Estimated by a model fitted to DFT

Task: estimate the ML-HSE06 result for a manganese–carbon defect pair (Mn_{Si}–C_{i}) in sinoite (Si2N2O).
Answer: pairing energy (positive if bound) for (Mn_{Si}-C_{i})^- formed from Mn_{Si}^- + C_{i}^0 1.42 eV

Q: What does ML-HSE06 give for a carbon–sodium defect pair (C_{O}–Na_{Zr}) in monoclinic ZrO2 [P21/c, no. 14]?
A: The pairing energy (positive if bound) for Fermi energy at the conduction band edge is -1.84 eV.

Task: estimate the ML-predicted HSE06 result for a carbon–antimony defect pair (C_{S}–Sb_{W}) in 2H-WS2 [P63/mmc, no. 194].
Answer: pairing energy (positive if bound) for Fermi energy at mid-gap 0.07 eV

Task: estimate the ML-estimated HSE06 result for Ag on Si's site next to a vacancy of O in HfSiO4 [I41/amd].
Answer: pairing energy (positive if bound) for (Ag_{Si}-v_{O})^+ formed from Ag_{Si}^- + v_{O}^2+ 3.15 eV

Q: What does ML-HSE06 give for Cl on As's site next to a vacancy of As in zinc-blende GaAs [F-43m]?
A: The pairing energy (positive if bound) for (Cl_{As}-v_{As})^0 formed from Cl_{As}^+ + v_{As}^- is 0.97 eV.

Q: What does ML-predicted HSE06 give for interstitial Cr next to interstitial Ni in diamond cubic Si [Fd-3m]?
A: The pairing energy (positive if bound) for (Cr_{i}-Ni_{i})^+ formed from Cr_{i}^+ + Ni_{i}^0 is 0.22 eV.

Q: What does ML-HSE06 give for a germanium–antimony defect pair (Ge_{Al}–Sb_{Al}) in θ-Al2O3 [C2/m, no. 12]?
A: The pairing energy (positive if bound) for Fermi energy at mid-gap is -0.86 eV.

Task: estimate the ML-estimated HSE06 result for Ge on Si's site next to interstitial Cu in alpha-quartz SiO2 [P3221].
Answer: pairing energy (positive if bound) for (Ge_{Si}-Cu_{i})^- formed from Ge_{Si}^0 + Cu_{i}^- 1.75 eV

Task: estimate the ML-estimated HSE06 result for Sr on Al's site next to Ta on Al's site in zinc-blende AlAs [F-43m].
Answer: pairing energy (positive if bound) for Fermi energy at the valence band edge -0.01 eV

Q: What does estimated HSE06 give for a gallium–oxygen defect pair (Ga_{N}–O_{N}) in AlN?
A: The pairing energy (positive if bound) for (Ga_{N}-O_{N})^2+ formed from Ga_{N}^+ + O_{N}^+ is -0.17 eV.

Q: What does ML-HSE06 give for a tin–zinc defect pair (Sn_{Si}–Zn_{Si}) in β-Si3N4?
A: The pairing energy (positive if bound) for Fermi energy at the valence band edge is 0.22 eV.

Q: What does surrogate HSE06 give for a vacancy–lithium defect pair (v_{O}–Li_{i}) in cubic Sc2O3 [Ia-3, no. 206]?
A: The pairing energy (positive if bound) for neutral defects is 1.25 eV.